Estimates, from a fitted model

# ML-estimated enthalpy of formation from the elements [eV/atom]; ML-estimated average atomic volume [Å³ per atom]
hexagonal ThPt3 (#194): -1.05 18.43
Cs2Ni3PoI12: -0.58 39.3
AmRu3: -0.03 16.57
U2Ba2MoInO10: -3.04 15.22
Y2.8Th0.2Fe5O12: -2.60 11.95
Li4US5: -1.52 19.03
K4NpO5: -2.39 17.87
ThSc2: -0.08 27.5
Eu2Pu2O7: -3.56 13.96
rhombohedral ThGe2 (#166): -0.62 23.0
U0.32Ti2.68O6: -3.32 11.08
Y2.99Th0.01Fe5O12: -2.59 11.85
Y2.97Th0.03Fe5O12: -2.60 11.87
ErPo: -1.29 30.0
BaTh2N3: -1.73 18.92
Ac2S3: -2.52 27.3